1. amorphous Al₀.₉Sr₀.₀₈Zr₀.₀₂O₁.₄₇: ML-r2SCAN with HSE06's shift (remark: a learned potential made the glass; this method failed a lab check) estimated Eg (Tauc) 5.6 eV
2. O₆Sn₃W(101̄1) slab in R3, from the bulk band edges: ML-DFT-r2SCAN IP 5.4 eV
3. Ni₃S₁₇TaTi₁₈ in C2/m: ML-DFT-r2SCAN estimated energy band gap 0.0 eV
4. a-ZrO₂ covered by largely disordered TiZr, with 4.5 interfacial O atoms per nm²: ML-DFT-r2SCAN (remark: a learned potential made the glass) work of separation W_sep without relaxation 4.1 J m⁻²
5. ordered Hf₀.₅Ti₀.₅Sb₀.₅As₀.₅ in P6̄m2: ML-DFT-r2SCAN E_form -0.9 eV per atom
6. Rb2AgNbS4 in Fddd, N on S's site: ML-r2SCAN+rVV10 with HSE06 band edges (remark: further charges may be stable) acceptor ionization energy (0/-1) 1.1 eV
7. F₁₁Hf₂La in Ibam: ML-DFT-r2SCAN static k value 8
8. MgZr₃(112̄6) slab in R3̄c: ML-DFT-PBEsol E_surf 1.7 J m⁻²